ML estimates (not calculations):

Mn2PdFe9 (P4/mmm) was studied in ML-DFT-r2SCAN, where its worst-axis ρ0λ equals 17.6 ×10⁻¹⁶ Ω m². Cu4Pt3Zn2 (C2/m, no. 12) was studied in ML-DFT-r2SCAN, where its worst-axis ρ0λ equals 13.5 ×10⁻¹⁶ Ω m².